Machine-learning estimates, not calculations

According to surrogate r2SCAN+rVV10, tetragonal TiAl(110) on a trigonal ZrTe2(0001) substrate has a work of separation of 1.05 J m⁻².
According to surrogate r2SCAN+rVV10, Cu3Au-type NbIr3(111) on a B2 LiTl(110) substrate has a work of separation of 2.87 J m⁻².
According to surrogate r2SCAN+rVV10, hexagonal NiAs(10-11) on an orthorhombic MoP2(010) substrate has a work of separation of 1.95 J m⁻².
At the surrogate r2SCAN+rVV10 level, cubic PtSn2(111) on a hexagonal SrAgP(10-10) substrate (remark: this method failed a lab check: work of separation) shows a work of separation of 1.02 J m⁻².
At the surrogate r2SCAN+rVV10 level, Fd-3m YNi2(111) on P63/mmc NiAs(10-10) shows a work of separation of 3.31 J m⁻².
At the surrogate r2SCAN+rVV10 level, hexagonal MoC(10-10) on a tetragonal ZnF2(100) substrate (remark: this method failed a lab check: work of separation) shows a work of separation of 0.52 J m⁻².
At the surrogate r2SCAN+rVV10 level, Na(110) bonded to SrF2(110) (fluorite type) (remark: this method failed a lab check: a work of adhesion's change between two substrates) shows a work of separation of 0.46 J m⁻².
At the surrogate r2SCAN+rVV10 level, hexagonal TaS2(0001) on a hexagonal Nb3S4(11-20) substrate shows a work of separation of 0.52 J m⁻².